Estimated by a model fitted to DFT

{"formula": "polar orthorhombic HfO2", "sg": "Pca21", "case": "complex formed by substitutional strontium on the hafnium site and the beryllium interstitial (Sr_Hf–Be_i)", "xc": "ML-predicted HSE", "remark": "shallow levels aren't counted", "E_c − ε(0/+2) [eV]": 5.25}
{"formula": "sphalerite (ZnS)", "case": "complex formed by substitutional silicon on the sulfur site and substitutional titanium on the zinc site (Si_S–Ti_Zn)", "xc": "ML-predicted HSE", "remark": "shallow levels aren't counted", "E_c − ε(+1/+2) [eV]": 2.79}
{"formula": "zinc-blende GaAs", "case": "complex formed by substitutional magnesium on the gallium site and substitutional titanium on the gallium site (Mg_Ga–Ti_Ga)", "xc": "surrogate HSE", "remark": "shallow levels aren't counted", "E_c − ε(-1/0) [eV]": 0.37}
{"formula": "diamond-cubic Ge", "sg": "Fd-3m", "case": "complex formed by a substitutional selenium atom and the carbon interstitial (Se_Ge–C_i)", "xc": "surrogate HSE", "remark": "shallow levels aren't counted", "E_c − ε(+1/+2) [eV]": 0.65}
{"formula": "c-Si", "case": "complex formed by the manganese interstitial and the nitrogen interstitial (Mn_i–N_i)", "xc": "ML-predicted HSE", "remark": "shallow levels aren't counted", "E_c − ε(0/+1) [eV]": 0.54}
{"formula": "corundum (Al2O3)", "case": "complex formed by substitutional antimony on the aluminum site and substitutional titanium on the aluminum site (Sb_Al–Ti_Al)", "xc": "ML-estimated HSE", "remark": "shallow levels aren't counted", "E_c − ε(+2/+3) [eV]": 4.97}
{"formula": "bixbyite Y2O3", "case": "complex formed by substitutional magnesium on the yttrium site and substitutional zirconium on the yttrium site (Mg_Y–Zr_Y)", "xc": "surrogate HSE", "remark": "shallow levels aren't counted", "E_c − ε(0/+1) [eV]": 4.93}
{"formula": "ordered Hf0.5Zr0.5O2", "sg": "Pc", "case": "complex formed by an oxygen antisite on the zirconium site and the copper interstitial (O_Zr–Cu_i), long-range-ordered alloy", "xc": "ML-estimated HSE", "remark": "shallow levels aren't counted", "E_c − ε(-3/-2) [eV]": 1.59}
{"formula": "Si2N2O", "sg": "Cmc21", "case": "complex formed by substitutional fluorine on the oxygen site and substitutional sulfur on the nitrogen site (F_O–S_N)", "xc": "ML-estimated HSE", "remark": "shallow levels aren't counted", "E_c − ε(0/+2) [eV]": 3.69}
{"formula": "rhombohedral LaAlO3", "sg": "R-3c", "case": "complex formed by substitutional lithium on the aluminum site and substitutional zinc on the lanthanum site (Li_Al–Zn_La)", "xc": "estimated HSE", "remark": "shallow levels aren't counted", "E_c − ε(-2/-1) [eV]": 4.1}
{"formula": "zinc-blende Si0.5Ge0.5", "case": "complex formed by substitutional beryllium on the germanium site and substitutional vanadium on the silicon site, long-range-ordered alloy", "xc": "ML-HSE", "remark": "shallow levels aren't counted", "E_c − ε(-2/-1) [eV]": 0.18}
{"formula": "wurtzite ZnO", "case": "complex formed by the nickel interstitial and a zinc interstitial (Ni_i–Zn_i)", "xc": "surrogate HSE", "remark": "shallow levels aren't counted", "E_c − ε(+2/+3) [eV]": 1.43}
{"formula": "zinc monoselenide", "case": "copper in an interstitial position complexed with a boron-on-zinc substitution", "xc": "estimated HSE", "remark": "shallow levels aren't counted", "E_c − ε(0/+2) [eV]": 0.75}